A fitted model's guesses for real and hypothetical materials

Compound; Symmetry; System; Theory; Remark; Result
Zn2AgBTe4; I-42m; V_Te⁰, Te-rich; ML-DFT (r2SCAN); -; defect formation energy 2.63 eV
calcium titanium oxide (Ca2TiO4); Pnma; -; ML-PBE0; without LO-TO splitting; top optical phonon 819 cm⁻¹